# Values estimated by a neural network for real and hypothetical materials (not first-principles results)

Q: What does ML-r2SCAN+rVV10 give for Li22H38F6MnN8O4P (P-1, #2)?
A: The ρ is 1.6 g/cm^3.

Q: What does ML-r2SCAN+rVV10 with HSE06 band edges give for a cubic LaMg(100) contact to orthorhombic Ba2ZnAs2(110), lattice match 2 (remark: this method failed a lab check)?
A: The p-type Schottky barrier height is 0.9 eV.

Task: estimate the ML-r2SCAN result for Zn10V4Sr9Si7N2 (Pm, #6).
Answer: position of the reflectivity dip 497 nm

Task: estimate the ML-r2SCAN+rVV10 shifted to the HSE06 gap result for Pb2As2Te4S (P-3m1, #164).
Answer: 589 nm absorption coefficient due to k-conserving transitions 78 per μm

Q: What does ML-r2SCAN+rVV10 shifted to the HSE06 gap give for the francium potassium gold antimonide FrK2Au3Sb2 (R-3m, #166)?
A: The direct absorption edge (α = 10 μm⁻¹) is 2.0 eV.

Q: What does ML-r2SCAN give for Cd2(CrO4)(OH)2 (C2/c)?
A: The ρ is 4.7 g/cm^3.

Task: estimate the ML-r2SCAN result for Ba2Mn2Ni8Be5SiSb4 (R3).
Answer: Young's modulus 120 GPa

Task: estimate the ML-r2SCAN result for Ca2Mn2Ga2AgNO8 (I4mm).
Answer: m*_DOS (electrons) 1.3 m0

Task: estimate the ML-r2SCAN result for the Hf-V-Mn compound HfV2Mn3 (P4/mmm, #123).
Answer: cohesion energy calculated with SO coupling 4.3 eV atom⁻¹

Q: What does ML-r2SCAN give for the Ta-Bi compound TaBi (R-3m, #166)?
A: The net magnetic moment μ is 0.00 μB/atom.

Q: What does ML-r2SCAN give for Al2Ti11ScZrB14 (R-3m, #166)?
A: The maximum plasma energy ħω_p is 3.2 eV.

Q: What does ML-r2SCAN give for the Co-Pt compound Co4Pt5 (I4/mmm, #139)?
A: The N(E_F) is 0.7 per eV per atom.